# Neural-network predictions for known or invented materials (not simulated directly)

compound & symmetry & system & functional & remark & result \\
\hline
YSi3N5 & P212121 & Al on Si's site, in the growth that favours it most & ML-r²SCAN with HSE06 band edges & further charges may be stable & midgap formation energy 0.62 eV \\
SrAl2Sb2O7 & R32 & point defect Pt(O), growth conditions giving the lowest defect formation energy & ML-r²SCAN with HSE06 band edges & further charges may be stable & midgap formation energy 3.61 eV \\
(OF2)(AsF5) & Pm & - & ML-PBE0 & - & predicted energy gap 6.80 eV \\
amorphous Ta0.55Al0.45O1.49N0.37 & - & - & ML-r²SCAN & a learned potential made the glass & total dielectric constant (electronic + ionic) 15.4 \\
Sr5Ac5Tl5S8O12 & Fdd2 & point defect Mg(Ac), growth conditions giving the lowest defect formation energy & ML-r²SCAN with HSE06 band edges & further charges may be stable & midgap formation energy 1.59 eV \\
Te6S3O20 & Pmn21 & - & ML-r²SCAN & - & high-frequency dielectric constant ε_∞ (r2SCAN) 3.90 \\
monolayer SnS2 on PdTe2 & - & - & ML-r²SCAN+rVV10 & - & energy per unit area to separate the interface into unrelaxed slabs 0.24 J/m2 \\
Ba6PdTiIr & P312 & - & ML-r²SCAN & - & predicted energy gap 0.00 eV \\
Al2SnTe & I-42d & (110) facet, from the bulk band edges & ML-r²SCAN+rVV10 & - & ionization energy 4.89 eV \\
amorphous HfO2–BaO–TiO2 (48 mol% HfO2, 35 mol% BaO, 17 mol% TiO2) & - & - & ML-r²SCAN with HSE06's shift & a learned potential made the glass; this method failed a lab check & predicted Tauc gap 4.72 eV \\
LaAsTe(001) (Pnma) covered by Ag(111) (Fm-3m) & - & - & ML-r²SCAN+rVV10 with HSE06 band edges & this method failed a lab check & electron Schottky barrier 0.01 eV \\
La2Sc3O7 & C2/m & (201) facet & ML-r²SCAN & - & work function 2.95 eV \\